Surrogate-model predictions

## P63/mmc La(0001) on Fd-3m ZrW2(111)
ML-r²SCAN+rVV10 results
ideal work of separation (W_sep): 3.52 J m-2

## NbSe₂(0001)/Ti₅Al₂C₃(0001) interface
ML-r²SCAN+rVV10 results
ideal work of separation (W_sep): 3.2 J m-2

## Cu₂GeTe₃(101)/FeNi(001) interface
ML-r²SCAN+rVV10 results
ideal work of separation (W_sep): 2.42 J m-2

## KBr(110)/AgCd₂GaS₄(100) interface
ML-r²SCAN+rVV10 results
ideal work of separation (W_sep): 0.37 J m-2

## orthorhombic perovskite-structured LaInO₃(100)/Rh(111) interface
ML-r²SCAN+rVV10 results
remark: this method failed a lab check: a work of adhesion's change between two substrates
separation work: 1.87 J m-2

## SnS₂(0001)/PbTe(110) interface
ML-r²SCAN+rVV10 results
ideal work of separation (W_sep): 0.36 J m-2

## thortveitite-structured Sc₂Si₂O₇(110)/Hf(0001) interface
ML-r²SCAN+rVV10 results
remark: this method failed a lab check: a work of adhesion's change between two substrates
separation work: 1.56 J m-2

## VIr₃(111)/Ir₃Si(101) interface
ML-r²SCAN+rVV10 results
ideal work of separation (W_sep): 5.68 J m-2